* CaCdIn2N2O2 (space group Pmn21): ML-r²SCAN r2SCAN-calculated ε$_{inf}$ 6.11
* K$_2$MgHfO$_4$ (space group I$\bar{4}$): ML-PBE0 high-frequency dielectric constant 2.58
* MnTe (space group P63/mmc): ML-HSE06 high-frequency dielectric constant 10.4
* NiMnSn$_2$O$_6$ (space group R3): ML-HSE06 high-frequency dielectric constant 4.18
* Cs$_2$Rb$_2$Bi$_2$O$_5$ (space group Cm): ML-HSE06 high-frequency dielectric constant 3.12
* lithium tetrathioantimonate (space group Pmn2$_1$): ML-r²SCAN r2SCAN-calculated ε$_{inf}$ 4.10
* ScSbSe$_3$ (space group P2$_1$/m): ML-r²SCAN r2SCAN-calculated ε$_{inf}$ 9.6
* Rb$_2$Zr$_3$OF$_{12}$ (space group Cm): ML-HSE06 high-frequency dielectric constant 2.38
* TlBiO$_3$ (space group R$\bar{3}$): ML-r²SCAN high-frequency dielectric constant 6.29
* Sr2ScAlSe5 (space group Cmc21): ML-r2SCAN and r2SCAN+rVV10 high-frequency dielectric constant 5.91
* C$_{12}$H$_{22}$Cl$_2$MgN$_{10}$O$_6$ (space group P$\bar{1}$): ML-HSE06 high-frequency dielectric constant 2.61
* Ca$_2$AuAs (space group Fm$\bar{3}$m): ML-r²SCAN high-frequency dielectric constant 30.6
* BiVO$_3$ (space group Pnma): ML-HSE06 high-frequency dielectric constant 6.74
* C$_{12}$H$_{10}$N$_4$O$_3$ (space group P$\bar{1}$): ML-HSE06 high-frequency dielectric constant 3.11
* Ag$_2$Hg$_2$Te$_3$O$_{12}$ (space group P2$_1$/c): ML-HSE06 high-frequency dielectric constant 4.24
* Cd$_3$H$_2$Cl$_3$F (space group P4/nmm): ML-HSE06 high-frequency dielectric constant 3.51
* K$_3$GdSc$_2$O$_6$ (space group C2/m): ML-HSE06 high-frequency dielectric constant 3.41
* Ge23SiO48 (space group C2): ML-HSE06, on the structure from r2SCAN ion-clamped dielectric constant from the HSE06 hybrid functional 2.69
* Er3O4F (space group Cmcm): ML-HSE06, on the structure from r2SCAN ion-clamped dielectric constant from the HSE06 hybrid functional 3.19
* La$_{24}$Ta$_3$VO$_{48}$ (space group P$\bar{1}$): ML-HSE06 high-frequency dielectric constant 4.03
* PdF2-type cobalt difluoride: ML-r2SCAN and HSE06 high-frequency dielectric constant 2.60
* Co$_2$In$_2$O$_7$ (space group I4$_1$/amd): ML-PBEsol+U high-frequency dielectric constant 12.4
* Ga$_2$SiSe$_2$O$_4$ (space group P2$_1$/c): ML-HSE06 high-frequency dielectric constant 4.14
* NbO(VO$_4$) (space group C222$_1$): ML-r²SCAN high-frequency dielectric constant 5.02